- Zr3Zn2AlN (#227): ML-r²SCAN shear modulus 95 GPa